Estimated by a model fitted to DFT

We ran ML-predicted r2SCAN+rVV10 on Nb3Te4(10-10) [P6_3/m] grown on BeSe(110) [F-43m] (remark: this method failed a lab check: work of separation) and found that its work of interfacial separation is 1.01 J m⁻².

We ran ML-predicted r2SCAN+rVV10 on NiAl(110) in contact with Al-terminated V2AlC(0001) (remark: this method has passed no lab check, and failed one on pairs that react) and found that its work of separation (WoS) is 3.09 J m⁻².

We ran ML-predicted r2SCAN+rVV10 on YB12(111) [Fm-3m] grown on Ti(0001) [P6_3/mmc] and found that its work of interfacial separation is 8.67 J m⁻².

We ran ML-predicted r2SCAN+rVV10 on ScGe2(010) [Cmcm] grown on CoSn2(100) [I4/mcm] and found that its work of interfacial separation is 1.7 J m⁻².

When Ti3Se4(10-10) [P6_3/m] grown on PrH2(110) [Fm-3m] is calculated with ML-predicted r2SCAN+rVV10, the work of interfacial separation is 1.42 J m⁻².

We ran ML-predicted r2SCAN+rVV10 on Zr2Ni(110) [I4/mcm] grown on VIr3(110) [Pm-3m] and found that its work of interfacial separation is 5.62 J m⁻².

When YAg(110) [Pm-3m] grown on Ga2O3(01-12) [R-3c] is calculated with ML-predicted r2SCAN+rVV10 (remark: this method failed a lab check: work of separation), the work of interfacial separation is 2.72 J m⁻².

We ran ML-predicted r2SCAN+rVV10 on P63/mmc Co(10-11) on Fd-3m Si(111) (remark: this method failed a lab check: work of separation) and found that its work of interfacial separation is 3.56 J m⁻².

When Fm-3m Cu(110) on P-62m CaAgAs(0001) is calculated with ML-predicted r2SCAN+rVV10 (remark: this method failed a lab check: work of separation), the work of interfacial separation is 1.19 J m⁻².

We ran ML-predicted r2SCAN+rVV10 on W(100) [Im-3m] grown on SrNb4O6(001) [P4/mmm] and found that its work of interfacial separation is 2.44 J m⁻².

When MoSi2(001) [I4/mmm] grown on K2SiF6(110) [Fm-3m] is calculated with ML-predicted r2SCAN+rVV10 (remark: this method failed a lab check: work of separation), the work of interfacial separation is 0.35 J m⁻².

When ScPt3(100) [Pm-3m] grown on PaAs2(001) [P4/nmm] is calculated with ML-predicted r2SCAN+rVV10, the work of interfacial separation is 3.3 J m⁻².

When Os(10-11) [P6_3/mmc] grown on Na3Sb(0001) [P6_3/mmc] is calculated with ML-predicted r2SCAN+rVV10 (remark: this method failed a lab check: work of separation), the work of interfacial separation is 1.48 J m⁻².

We ran ML-predicted r2SCAN+rVV10 on Cs2TeBr6(111) [Fm-3m] grown on RaF2(111) [Fm-3m] and found that its work of interfacial separation is 1.16 J m⁻².

When Re(10-10) [P6_3/mmc] grown on BaPd(010) [Cmcm] is calculated with ML-predicted r2SCAN+rVV10, the work of interfacial separation is 2.16 J m⁻².

When P63/mmc RhTe(10-10) on Pnma GdScO3(110) is calculated with ML-predicted r2SCAN+rVV10 (remark: this method failed a lab check: work of separation), the work of interfacial separation is 0.61 J m⁻².

We ran ML-predicted r2SCAN+rVV10 on MoP(10-10) [P-6m2] grown on MgGeO3(110) [C2/c] (remark: this method failed a lab check: work of separation) and found that its work of interfacial separation is 0.6 J m⁻².

When NbTe4(100) [P4/mcc] grown on TaN(11-20) [P-62m] is calculated with ML-predicted r2SCAN+rVV10, the work of interfacial separation is 0.45 J m⁻².

When Pnma IrGe(001) on Cmcm BaPdS2(010) is calculated with ML-predicted r2SCAN+rVV10 (remark: this method failed a lab check: work of separation), the work of interfacial separation is 1.37 J m⁻².

We ran ML-predicted r2SCAN+rVV10 on GaAs(111)B [F-43m] grown on Na2Se(111) [Fm-3m] and found that its work of interfacial separation is 0.71 J m⁻².

When TiN(001) on SrO(110) (rock salt structure) is calculated with ML-predicted r2SCAN+rVV10 (remark: this method failed a lab check: a work of adhesion's change between two substrates), the work of separation (WoS) is 1.4 J m⁻².

When FePt(001) [P4/mmm] grown on WO3(001) [P4/nmm] is calculated with ML-predicted r2SCAN+rVV10 (remark: this method failed a lab check: work of separation), the work of interfacial separation is 1.46 J m⁻².

When NiGe(001) [Pnma] grown on ScNi2(100) [Fd-3m] is calculated with ML-predicted r2SCAN+rVV10, the work of interfacial separation is 3.44 J m⁻².

When Sc(0001) in contact with Sr-terminated SrMoO3(001) is calculated with ML-predicted r2SCAN+rVV10 (remark: this method has passed no lab check, and failed one on pairs that react), the work of separation (WoS) is 1.86 J m⁻².